Estimated by a model fitted to DFT

| formula | space group | system | method | remark | result |
|---|---|---|---|---|---|
| GaN | - | N_{Ga}–Mn_{Ga} | ML-HSE06 hybrid DFT | shallow levels aren't counted | trap level E_t − E_v (0/−1) 2.32 eV |
| GaSb | - | Mg_{Ga}–La_{Ga} | ML-predicted HSE06 hybrid DFT | - | association energy for La_{Ga}[0] + Mg_{Ga}[−1] → (La_{Ga}–Mg_{Ga})[−1] (positive if bound) 0.02 eV |
| monoclinic HfO2 | - | N_{i}–Li_{Hf} | ML-estimated HSE06 hybrid DFT | - | association energy for Li_{Hf}[0] + N_{i}[+3] → (Li_{Hf}–N_{i})[+3] (positive if bound) 2.54 eV |
| wurtzite AlN | P63mc | In on Al's site next to a vacancy of Al | ML-estimated HSE06 hybrid DFT | shallow levels aren't counted | trap level E_t − E_v (−1/−2) 2.43 eV |
| 2H-WSe2 | P63/mmc | Ga on Se's site next to P on Se's site | estimated HSE06 hybrid DFT | - | association energy for E_F = E_v + E_g/2 (positive if bound) 0.11 eV |
| 4H-SiC | P6_3mc | N_{i}–Ga_{C} | estimated HSE06 hybrid DFT | - | association energy for Ga_{C}[0] + N_{i}[0] → (Ga_{C}–N_{i})[0] (positive if bound) 1.21 eV |
| ordered crystalline InGaZnO4 | - | Sc interstitial migration, charge state +3 | ML-estimated r2SCAN meta-GGA | - | migration barrier 1.44 eV |
| quartz (SiO2) | P3_221 | K_{Si}–Al_{Si} | ML-estimated HSE06 hybrid DFT | - | association energy for Al_{Si}[+1] + K_{Si}[+1] → (Al_{Si}–K_{Si})[+2] (positive if bound) 1.85 eV |
| hexagonal BN | - | V_{N}–Hf_{B} | ML-HSE06 hybrid DFT | - | association energy for Hf_{B}[+1] + V_{N}[0] → (Hf_{B}–V_{N})[+1] (positive if bound) 3.33 eV |
| α-SnO | - | Zn_{Sn}–Mg_{Sn} | ML-HSE06 hybrid DFT | - | association energy for Mg_{Sn}[0] + Zn_{Sn}[−2] → (Mg_{Sn}–Zn_{Sn})[−2] (positive if bound) 0.24 eV |
| 2H-WS2 | P6_3/mmc | N_{S}–La_{W} | ML-estimated HSE06 hybrid DFT | - | association energy for La_{W}[−1] + N_{S}[−1] → (La_{W}–N_{S})[−2] (positive if bound) 0 eV |
| cubic Y2O3 | - | Fe_{i}–Ta_{Y} | ML-estimated HSE06 hybrid DFT | - | association energy for Ta_{Y}[+2] + Fe_{i}[+2] → (Ta_{Y}–Fe_{i})[+4] (positive if bound) -0.84 eV |
| CuAu-type InGaAs2 | - | Cu_{i}–V_{As}, ordered alloy structure | ML-estimated HSE06 hybrid DFT | - | association energy for V_{As}[+1] + Cu_{i}[+1] → (V_{As}–Cu_{i})[+2] (positive if bound) 0.29 eV |
| fluorite-type CoSi2 | - | Si-vacancy-assisted migration of Si-site Sr | ML-predicted r2SCAN meta-GGA | - | migration barrier 2.49 eV |
| zircon-type ZrSiO4 | - | V_{Zr}–Sn_{Si} | ML-estimated HSE06 hybrid DFT | shallow levels aren't counted | trap level E_t − E_v (−2/−4) 2.21 eV |
| MgO | Fm-3m | C migration by the vacancy mechanism, rock-salt, on Mg's site, paired with a vacancy of Mg, charge 0 | estimated r2SCAN meta-GGA | - | migration barrier 2.83 eV |